These calculated values have been blurred a little, so none is exact.

As for Arᵢ migration in C (carbon) (No. 227, diamond-cubic, q=0) (remark: At the highest saddle the closed shell isn't the lowest electronic state), the barrier to long-range migration in three dimensions with approximate DFT-HSE06 comes out at 3.36 eV.
The approximate DFT-HSE06 binding energy of the complex for neutral defects (energy cost of separating the pair) for P on C's site next to interstitial F in 4H-SiC (P63mc) is about 4.2 eV.
If you need the p-type barrier height for 3C-SiC (001) covered by trimolybdenum silicide (remark: this method failed its lab check), approximate r2SCAN with HSE06 band edges gives about 1.53 eV.
We report the approximate DFT-r2SCAN barrier to long-range migration in three dimensions for Bᵢ migration in TiN (titanium(III) nitride) as 0.95 eV.
Approximate DFT-HSE06 predicts the binding energy of the complex for neutral defects (energy cost of separating the pair) for Mn on Ga's site next to O on N's site in wurtzite GaN (P63mc) to be about 2.75 eV.
Q: What is the approximate r2SCAN+rVV10 with HSE06 band edges valence band offset of Mo₀.₇₅W₀.₂₅Te₂ with respect to antimonene for antimonene/Mo₀.₇₅W₀.₂₅Te₂ bilayer (remark: this method failed a lab check: barrier for holes)? A: -0.09 eV.
In approximate DFT-r2SCAN, the energy of segregation to the interface from within GaAs associated with the Al₀.₅Ga₀.₅As/GaAs(001) heterostructure with an interfacial As atom replaced by P (0.78×10¹⁴ atoms/cm²) is -0.1 eV.
Evaluating the binding energy of the complex for (N_As-Hᵢ)× from N_As× + Hᵢ• + e⁻ (energy cost of separating the pair) for a Hᵢ-N_As pair in GaAs (gallium monoarsenide) with approximate DFT-HSE06 gives 1.31 eV.
